Compound; Symmetry; System; Theory; Remark; Result
Ga₃Zn₄RhLa₂; P4̄m2, no. 115; -; ML-r²SCAN; -; unscreened plasma frequency 3.96 eV
Mg3BiAsSe6; P2/m; (011) surface; ML-r²SCAN; -; surface energy per unit area 0.31 J/m2
amorphous potassium yttrium aluminum oxide (K₀.₆₃Y₀.₂₆Al₀.₁₁O₀.₈₇); -; -; ML-r2SCAN+rVV10; a learned potential made the glass; energy of formation -2.61 eV per atom
trigonal TiS₂(0001)/cubic RuGe(100) heterojunction; -; -; ML-r2SCAN+rVV10 with HSE06 band edges; -; VBO (film − the substrate) 0.08 eV
Ba2La4N3; C2221; -; ML-HSE06; -; predicted energy band gap 0.00 eV
BScO3; Pnma; (100) surface, from the bulk band edges; ML-r²SCAN; -; IP 7.42 eV
amorphous Si₃₀.₁Nb₄B₂.₂O₄₄.₆N₁₉.₁; -; -; ML-r2SCAN+rVV10; a learned potential made the glass; ρ 2.81 g/cm³
Ru₂Ta₅Ti₃; R3̄m, no. 166; (101̄4) slab; ML-r²SCAN; -; surface energy per unit area 2.70 J/m2
SnTa₃; P4₂/n, no. 86; (001) slab; ML-r2SCAN+rVV10; -; surface energy per unit area 2.31 J/m2
amorphous SiO2/HfO2 with an oxide layer of 75% Yb and 25% V; -; -; ML-r²SCAN; "a learned potential made the glass; this method failed a lab check; the HfO2 is largely crystalline"; shift in threshold voltage -0.156 V
SmTi2Al2; I4/mmm; (001) surface; ML-r²SCAN; -; electron work function 2.76 eV
Ti₃GeC₂ MAX phase; -; (101̄3) slab; ML-r²SCAN; -; surface energy per unit area 2.30 J/m2
amorphous Ge19As27Ga11Se43; -; -; ML-r2SCAN+rVV10; a learned potential made the glass; elastic modulus (E) 28.7 GPa
Cs₂Te₃; Fmmm, no. 69; nitrogen at the tellurium position (N_Te); ML-HSE06; further charges may be stable; trap level Et − Ev (0/−1) 1.02 eV
amorphous silicon aluminum zirconium oxide (Si₀.₇₂Al₀.₂Zr₀.₀₈O₁.₉); -; -; ML-r2SCAN+rVV10; a learned potential made the glass; elastic modulus (E) 73 GPa
amorphous Sb66Al27Ti7 oxynitride with 29% N; -; -; an ML model of a learned potential; -; ρ 4.78 g/cm³
glassy SiO2–TiO2 (63 mol% SiO2, 37 mol% TiO2); -; -; ML-r²SCAN; a learned potential made the glass; predicted band gap (tail states included) 3.38 eV
ML WSe₂ supported on WSi₂(110); -; -; ML-r2SCAN+rVV10; -; unrelaxed separation energy per unit area 0.67 J/m2
ordered ZnSe₀.₅S₀.₅; R3m, no. 160; (112̄0) slab; ML-r2SCAN+rVV10; -; IP 6.10 eV
amorphous In₃₉.₄Ga₄.₉O₃₄.₆N₂₁.₂; -; -; ML-r2SCAN+rVV10; a learned potential made the glass; energy of formation -1.15 eV per atom
RhScMg₃O₆; R3̄c, no. 167; T = 300 K; ML-r²SCAN; -; κL (isotopically pure) 5.6 W m-1 K-1
cubic SrO(100)/monoclinic BiVO₄(010); -; -; ML-r2SCAN+rVV10; this method failed a lab check; interface separation energy 0.92 J/m2
Mn₁₀Si₉BN₂₀; I4̄2m, no. 121; -; ML-r²SCAN; -; G 99 GPa
TiPt₈ on a Si(111) substrate, with Er segregation; -; -; ML-r2SCAN with HSE06 band edges; "this method failed a lab check; 4f levels left out"; Schottky barrier to the conduction band 0.59 eV